Machine-learning estimates, not calculations

{"formula": "monoclinic HfO2", "case": "B on Hf's site next to Nb on Hf's site", "xc": "ML-predicted HSE06", "remark": "shallow levels aren't counted", "+1/0 thermodynamic level (from VBM) [eV]": 0.76}
{"formula": "θ-Al2O3", "case": "substitutional Sb on the Al site paired with Be occupying one Al site at nearest-neighbour distance", "xc": "estimated HSE06", "remark": "shallow levels aren't counted", "transition level above valence band (+1/-1) [eV]": 4.26}